{"formula": "CeBa2F8", "sg": "C2/m, No. 12", "xc": "ML-r²SCAN with spin–orbit coupling", "spin splitting of the conduction band [meV]": 0.0}
{"formula": "BiScTe3", "sg": "Pnma, No. 62", "xc": "ML-r²SCAN with spin–orbit coupling", "spin splitting of the conduction band [meV]": 0.0}
{"formula": "Al4GeO8", "sg": "C2/m, No. 12", "xc": "ML-r²SCAN with spin–orbit coupling", "spin splitting of the conduction band [meV]": 0.0}
{"formula": "CaZn3Br8", "sg": "R-3m, No. 166", "xc": "ML-r²SCAN with spin–orbit coupling", "spin splitting of the conduction band [meV]": 0.0}
{"formula": "Rb2Nb2P2Se11", "sg": "P21/m", "xc": "ML-r²SCAN with spin–orbit coupling", "spin splitting of the conduction band [meV]": 0.0}
{"formula": "RhIn3Li4O8", "sg": "R-3m, No. 166", "xc": "ML-r²SCAN with spin–orbit coupling", "spin splitting of the conduction band [meV]": 0.0}
{"formula": "Zn3Be9CaSr3O16", "sg": "P-62c, No. 190", "xc": "ML-r²SCAN with spin–orbit coupling", "spin splitting of the conduction band [meV]": 0.0}
{"formula": "CsLiDyBiW4O16", "sg": "P-3", "xc": "ML-r²SCAN with spin–orbit coupling", "spin splitting of the conduction band [meV]": 0.0}
{"formula": "OsCs2Br3Cl", "sg": "Amm2, No. 38", "xc": "ML-r²SCAN with spin–orbit coupling", "spin splitting of the conduction band [meV]": 0.5}
{"formula": "SrAu2O4", "sg": "I41/a", "xc": "ML-r²SCAN with spin–orbit coupling", "spin splitting of the conduction band [meV]": 0.0}
{"formula": "Fe3V4HfSr4O16", "sg": "P2_1, No. 4", "xc": "ML-r²SCAN with spin–orbit coupling", "spin splitting of the conduction band [meV]": 0.1}
{"formula": "Tb2Pr2Mg4P8H2O31", "sg": "P-1", "xc": "ML-r²SCAN with spin–orbit coupling", "spin splitting of the conduction band [meV]": 0.0}
{"formula": "PbBiS2F", "sg": "P4/nmm", "xc": "ML-r²SCAN with spin–orbit coupling", "spin splitting of the conduction band [meV]": 0.0}
{"formula": "C18H17IN2O2", "sg": "P2_1, No. 4", "xc": "ML-r²SCAN with spin–orbit coupling", "spin splitting of the conduction band [meV]": 0.1}
{"formula": "VNi2InO6", "sg": "Cmcm, No. 63", "xc": "ML-r²SCAN with spin–orbit coupling", "spin splitting of the conduction band [meV]": 0.0}
{"formula": "PdNi6O8", "sg": "Fm-3m, No. 225", "xc": "ML-r²SCAN with spin–orbit coupling", "spin splitting of the conduction band [meV]": 0.0}
{"formula": "CuFeScAsSe5", "sg": "R3m, No. 160", "xc": "ML-r²SCAN with spin–orbit coupling", "spin splitting of the conduction band [meV]": 1.6}
{"formula": "Rb2SiTe3O12", "sg": "R-3m, No. 166", "xc": "ML-r²SCAN with spin–orbit coupling", "spin splitting of the conduction band [meV]": 0.0}
{"formula": "PbH2F4", "sg": "P-3, No. 147", "xc": "ML-r²SCAN with spin–orbit coupling", "spin splitting of the conduction band [meV]": 0.0}
{"formula": "NaBBr4", "sg": "P2_1/c, No. 14", "xc": "ML-r²SCAN with spin–orbit coupling", "spin splitting of the conduction band [meV]": 0.0}
{"formula": "ScCaRbXeBr8", "sg": "C2/c, No. 15", "xc": "ML-r²SCAN with spin–orbit coupling", "spin splitting of the conduction band [meV]": 0.0}
{"formula": "ReK2H9", "sg": "P-62m, No. 189", "xc": "ML-r²SCAN with spin–orbit coupling", "spin splitting of the conduction band [meV]": 0.1}
{"formula": "La2O2HfN2", "sg": "P-3m1, No. 164", "xc": "ML-r²SCAN with spin–orbit coupling", "spin splitting of the conduction band [meV]": 0.0}
{"formula": "RbMg28Ga3Si7Ge7", "sg": "R-3", "xc": "ML-r²SCAN with spin–orbit coupling", "spin splitting of the conduction band [meV]": 0.0}